Source of all values: a machine-learned model estimating the named method's output, not calculations or measurements. Some random noise has been added.

[surrogate r2SCAN] The bulk-to-interface segregation energy for interstitial Co at the interface of CaGe2 on Si(111) (remark: an idealized interface) is -1.14 eV.
For the Li_i defect at the interface that Si(110) forms with Y2Au (remark: an idealized interface), surrogate r2SCAN gives the best-site segregation energy as -0.1 eV.
For Mg on the Ge sublattice at the junction of LaGe (relaxed from COD 7222537) and Ge(110) (remark: an idealized interface), the segregation energy (energy change on moving the dopant from inside the semiconductor to its most stable interface site) expected from surrogate r2SCAN is -1.8 eV.
Note on one Na atom in an interstitial position sitting between the CuAl film and the Si(111) surface (remark: an idealized interface): dopant segregation energy (best interface site relative to the semiconductor interior, negative if the interface is preferred) with surrogate r2SCAN is -0.9 eV.
According to surrogate r2SCAN, the segregation energy (minimum dopant energy over interface sites minus its energy within the semiconductor) for an interface between TiSi and SiGe(001) containing the N interstitial (remark: an idealized interface) equals -2.3 eV.
The surrogate r2SCAN best-site segregation energy (interface minus semiconductor interior) for Sn on the Si sublattice sitting between the VNi3 film and the Si(110) surface (remark: an idealized interface) is -0.5 eV.
Result for In substituting for Si at the interface between PtSn2 and Si(001) (remark: an idealized interface), surrogate r2SCAN level, dopant segregation energy (best interface site relative to the semiconductor interior, negative if the interface is preferred): -2.12 eV.
Applied to an interface between Pd and Si(110) containing a single Be atom replacing Si (remark: an idealized interface), surrogate r2SCAN gives the segregation energy per dopant atom as -2.0 eV.
Result for the O interstitial in the interfacial region of Nb3Ge/Ge(111) (remark: an idealized interface), surrogate r2SCAN level, segregation energy (minimum dopant energy over interface sites minus its energy within the semiconductor): -1.0 eV.
Note that the surrogate r2SCAN segregation energy (best interface site versus semiconductor bulk, negative values favour pile-up) for In on a host lattice site at the interface of Si(111) with an overlayer of NbNi3 (remark: an idealized interface) is -1.0 eV.
Surrogate r2SCAN | the Li_i defect at the interface of amorphous PrYO3 on Ge(001) (remark: an idealized interface; a learned potential made the glass) | interface segregation energy (referenced to the dopant inside the semiconductor, negative if the best interface site attracts it) | -2.02 eV
The value we adopt for the surrogate r2SCAN segregation energy per dopant atom of a single C atom replacing Si at the junction of W (bcc) and Si(001) (remark: an idealized interface) is -0.5 eV.
The short answer is that the surrogate r2SCAN interface segregation energy (referenced to the dopant inside the semiconductor, negative if the best interface site attracts it) for a substitutional B atom in the interfacial region of CaGe/Ge(001) (remark: an idealized interface) is -0.25 eV.
Applied to a single Cu interstitial sitting between the HfC film and the SiGe(001) surface (remark: an idealized interface), surrogate r2SCAN gives the segregation energy (final minus initial energy as the dopant leaves the semiconductor interior for the best interface site) as about -1.9 eV.
Surrogate r2SCAN interfacial segregation energy (energy at the preferred interface site, taking the semiconductor interior as zero) for an extra Ru atom between lattice sites at the interface between OsO2 and SiGe(001) (remark: an idealized interface): -1.06 eV.
